Compound; Symmetry; Method; Result
Na3PO4; Pmn21; ML-r2SCANh; clamped-ion dielectric permittivity ε(∞) 2.15
ZnAl2O4 (zinc aluminum oxide); R-3, No. 148; ML-DFT-HSE06; clamped-ion dielectric permittivity ε(∞) 2.67
Sr6Bi2S9; C2/c; ML-DFT-r2SCAN; electronic part of the relative permittivity at the r²SCAN level 5.87
TlAlF6 (thallium aluminum fluoride); Pmn21, No. 31; ML-DFT-r2SCAN; electronic part of the relative permittivity at the r²SCAN level 2.56
CuMnO6Te; Pna21, No. 33; ML-r2SCAN+U and HSE06; clamped-ion dielectric permittivity ε(∞) 5.76
RbZn2VMoO8; P21/c; ML-DFT-HSE06; clamped-ion dielectric permittivity ε(∞) 2.86
BN6P3; R3m, No. 160; ML-DFT-r2SCAN; clamped-ion dielectric permittivity ε(∞) 4.17
NaScCoH3; P63/mmc; ML-DFT-r2SCAN; clamped-ion dielectric permittivity ε(∞) 9.0
Na2O9Si4; P21/c, No. 14; ML-DFT-r2SCAN; electronic part of the relative permittivity at the r²SCAN level 2.34
melilite-type Be2GeO7Y2; -; ML-DFT-HSE06; clamped-ion dielectric permittivity ε(∞) 3.37
K3Sc2NpS6 (potassium scandium neptunium sulfide); C2/m, No. 12; ML-HSEsol; clamped-ion dielectric permittivity ε(∞) 5.00
NaSrSb; Pnma; ML-DFT-r2SCAN; electronic part of the relative permittivity at the r²SCAN level 7.79
La2Sn2O7 (lanthanum tin oxide); Fd-3m, No. 227; ML-DFT-HSE06; clamped-ion dielectric permittivity ε(∞) 4.00
MgBe3Se4; Pm; ML-DFT-r2SCAN; electronic part of the relative permittivity at the r²SCAN level 5.25
NiHf2O6 (nickel hafnium oxide); P-1, No. 2; ML-DFT-HSE06; clamped-ion dielectric permittivity ε(∞) 6.18
Pb2MgS3 (lead magnesium sulfide); P3m1, No. 156; ML-DFT-r2SCAN; electronic part of the relative permittivity at the r²SCAN level 9.6
BBaKO8P2; Cc, No. 9; ML-r2SCAN and HSE06; clamped-ion dielectric permittivity ε(∞) 2.47
YMgGaS4; Imma; ML-HSE06, on the structure from r2SCAN+rVV10; ion-clamped dielectric constant from the HSE06 hybrid functional 5.54
AsBrMg2; I-42d, No. 122; ML-r2SCAN and r2SCAN+rVV10; clamped-ion dielectric permittivity ε(∞) 4.69
KF·2H2O; Pmc21, No. 26; ML-r2SCAN and r2SCAN+rVV10; clamped-ion dielectric permittivity ε(∞) 1.97
Be3F17In4Na3Sr; C2, No. 5; ML-r2SCAN and r2SCAN+rVV10; clamped-ion dielectric permittivity ε(∞) 2.69
BaGaF5 (barium gallium fluoride); I41/a, No. 88; ML-DFT-HSE06; clamped-ion dielectric permittivity ε(∞) 2.19
N14P6SiZn4; I-4m2, No. 119; ML-DFT-r2SCAN; electronic part of the relative permittivity at the r²SCAN level 4.54
MoO3 (molybdenum oxide); I-42d, No. 122; ML-r2SCAN+U; clamped-ion dielectric permittivity ε(∞) 4.75